Estimated by a model fitted to DFT

holmium monosulfide (100) on LiGa(100)
functional: ML-estimated r2SCAN+rVV10
work of separation (WoS): 1.1 J/m2

titanium hydride (101) on FeNi3(110)
functional: ML-estimated r2SCAN+rVV10
work of separation (WoS): 3.6 J/m2

tantalum disilicide (0001) on rubidium selenide (111)
functional: ML-estimated r2SCAN+rVV10
remark: this method failed a lab check: work of separation
work of separation (WoS): 0.5 J/m2

Fm-3m TaC(100) on Fd-3m Ge(110)
functional: ML-estimated r2SCAN+rVV10
remark: this method failed a lab check: work of separation
work of separation (WoS): 1.4 J/m2

R-3m RbNdSe2(10-14) on R-3m RbSmSe2(10-14)
functional: ML-estimated r2SCAN+rVV10
work of separation (WoS): 0.9 J/m2

NbRu(101) on BaSiN2(010)
functional: ML-estimated r2SCAN+rVV10
remark: this method failed a lab check: work of separation
work of separation (WoS): 1.5 J/m2

YMg(100) on MgMoN2(0001)
functional: ML-estimated r2SCAN+rVV10
remark: this method failed a lab check: work of separation
work of separation (WoS): 2.4 J/m2

ZrW2(100) on calcium hydride chloride (001)
functional: ML-estimated r2SCAN+rVV10
remark: this method failed a lab check: work of separation
work of separation (WoS): 0.7 J/m2

Pm-3m PrHg(110) on R-3m Sr3V2O8(01-12)
functional: ML-estimated r2SCAN+rVV10
remark: this method failed a lab check: work of separation
work of separation (WoS): 1.3 J/m2

PtIn2(110) on TiTc(100)
functional: ML-estimated r2SCAN+rVV10
work of separation (WoS): 2.9 J/m2

ZrPtGe(100) on potassium magnesium hydride (100)
functional: ML-estimated r2SCAN+rVV10
remark: this method failed a lab check: work of separation
work of separation (WoS): 0.9 J/m2

BaAgP(0001) on Al5C3N(0001)
functional: ML-estimated r2SCAN+rVV10
work of separation (WoS): 0.6 J/m2

Pm-3m PrCd(100) on Cmcm Gd3NbO7(010)
functional: ML-estimated r2SCAN+rVV10
remark: this method failed a lab check: work of separation
work of separation (WoS): 1.7 J/m2

zirconium ditelluride (0001) on iridium(111)
functional: ML-estimated r2SCAN+rVV10
work of separation (WoS): 1.3 J/m2

P6/mmm SrPd5(10-10) on P4/mmm TaRu(111)
functional: ML-estimated r2SCAN+rVV10
work of separation (WoS): 4.9 J/m2

SrTl(100) on lanthanum oxybromide (001)
functional: ML-estimated r2SCAN+rVV10
remark: this method failed a lab check: work of separation
work of separation (WoS): 0.6 J/m2

Pm-3m HfIr3(111) on P63mc BeO(0001)B
functional: ML-estimated r2SCAN+rVV10
remark: this method failed a lab check: work of separation
work of separation (WoS): 2.1 J/m2

Cccm SrGa2Te4(010) on P2/c ZnWO4(110)
functional: ML-estimated r2SCAN+rVV10
work of separation (WoS): 0.8 J/m2

rhodium(001)/osmium diboride (110) stack
functional: ML-estimated r2SCAN+rVV10
remark: this method has passed no lab check, and failed one on pairs that react
interfacial cleavage energy: 4.8 J/m2

scandium diboride (10-11) on chromium antimonide (10-10)
functional: ML-estimated r2SCAN+rVV10
work of separation (WoS): 1.9 J/m2

scandium monoselenide (100) on LuNiSb(100)
functional: ML-estimated r2SCAN+rVV10
remark: this method failed a lab check: work of separation
work of separation (WoS): 1.2 J/m2

bismuth germanate (110) on yttrium orthoaluminate (100)
functional: ML-estimated r2SCAN+rVV10
work of separation (WoS): 1.7 J/m2

I4/mcm CuAl2(211) on R-3m BaGeF6(01-12)
functional: ML-estimated r2SCAN+rVV10
remark: this method failed a lab check: work of separation
work of separation (WoS): 0.8 J/m2

Pnna SnWO4(010) on R-3 CaPtF6(01-12)
functional: ML-estimated r2SCAN+rVV10
work of separation (WoS): 0.4 J/m2